Estimated by a model fitted to DFT

Formula & Symmetry & Case & Method & Remark & Result \\
\hline
hafnium dioxide & P21/c & diffusion of interstitial palladium, monoclinic, q = 0 & surrogate r2SCAN meta-GGA & - & migration barrier 2.34 eV \\
ceria (cerium(IV) oxide) & - & carbon-on-oxygen substitution complexed with a silver-on-cerium substitution & estimated HSE06 hybrid DFT & - & binding energy E_b for (Ag_{Ce}-C_{O})^5+ from Ag_{Ce}^- + C_{O}^6+ (energy cost of separating the pair) 2.35 eV \\
4H-carborundum & - & zinc-on-carbon substitution complexed with a boron-on-carbon substitution & ML-predicted HSE06 hybrid DFT & shallow levels aren't counted & acceptor ionization energy (0/-) 1.15 eV \\
ordered Hf0.5Zr0.5O2 & Pc & zinc-on-hafnium substitution complexed with a lanthanum-on-hafnium substitution, modeled as an ordered alloy & ML-predicted HSE06 hybrid DFT & shallow levels aren't counted & donor ionization energy (+/0) 5.03 eV \\
gallium(III) nitride & - & interstitial chlorine complexed with a hafnium-on-gallium substitution & ML-estimated HSE06 hybrid DFT & - & binding energy E_b for (Hf_{Ga}-Cl_{i})^0 from Hf_{Ga}^+ + Cl_{i}^- (energy cost of separating the pair) 0.99 eV \\
β-gallia & - & gallium interstitial complexed with a magnesium-on-gallium substitution & surrogate HSE06 hybrid DFT & - & binding energy E_b for (Mg_{Ga}-Ga_{i})^2+ from Mg_{Ga}^- + Ga_{i}^3+ (energy cost of separating the pair) 2 eV \\
MgO & Fm-3m & Fe migration by the interstitial mechanism, rock-salt, charge +3 & ML-predicted HSE06 hybrid DFT & - & migration barrier 0.8 eV \\
monoclinic zirconium oxide & P21/c & interstitial copper complexed with interstitial beryllium & ML-HSE06 hybrid DFT & - & binding energy E_b for neutral defects (energy cost of separating the pair) 0.58 eV \\
elemental silicon & - & interstitial lithium complexed with interstitial carbon & ML-predicted HSE06 hybrid DFT & shallow levels aren't counted & acceptor level (0/-) below E_c 0.09 eV \\
aluminium nitride & - & missing nitrogen atom complexed with a tellurium-on-nitrogen substitution & surrogate HSE06 hybrid DFT & - & binding energy E_b for (Te_{N}-v_{N})^3+ from Te_{N}^+ + v_{N}^2+ (energy cost of separating the pair) -0.07 eV \\
α-aluminium oxide & R-3c & carbon-on-aluminum substitution complexed with a silver-on-aluminum substitution & ML-estimated HSE06 hybrid DFT & shallow levels aren't counted & double acceptor level (-/2-) above E_v 5.63 eV \\
c-boron nitride & - & interstitial vanadium complexed with an oxygen-on-nitrogen substitution & ML-estimated HSE06 hybrid DFT & - & binding energy E_b for (O_{N}-vanadium_{i})^+ from O_{N}^+ + vanadium_{i}^0 (energy cost of separating the pair) 1.07 eV \\
alpha-quartz SiO2 & P3221 & As on Si's site next to interstitial Li & surrogate HSE06 hybrid DFT & - & binding energy E_b for (As_{Si}-Li_{i})^0 from As_{Si}^- + Li_{i}^+ (energy cost of separating the pair) 1.79 eV \\
zinc(II) oxide & - & interstitial fluorine complexed with a missing zinc atom & surrogate HSE06 hybrid DFT & shallow levels aren't counted & donor level (+/0) above E_v 0.35 eV \\
indium gallium zinc oxide & P2/m & yttrium-on-indium substitution complexed with a silicon-on-gallium substitution, modeled as an ordered alloy & ML-predicted HSE06 hybrid DFT & - & binding energy E_b for (Si_{Ga}-Y_{In})^+ from Si_{Ga}^+ + Y_{In}^0 (energy cost of separating the pair) 0.11 eV \\
β-trisilicon tetranitride & - & zinc-on-silicon substitution complexed with an oxygen-on-nitrogen substitution & surrogate HSE06 hybrid DFT & shallow levels aren't counted & acceptor ionization energy (0/-) 0.66 eV \\
A-lanthanum(III) oxide & - & interstitial beryllium complexed with a hafnium-on-lanthanum substitution & estimated HSE06 hybrid DFT & - & binding energy E_b for (Hf_{La}-Be_{i})^3+ from Hf_{La}^+ + Be_{i}^2+ (energy cost of separating the pair) 0.31 eV \\